Within ML-r2SCAN+rVV10, PdPbN<sub>2</sub>Cl<sub>7</sub>F<sub>6</sub> [#12] is found to have an electron density of states mass of 7.5 m_e.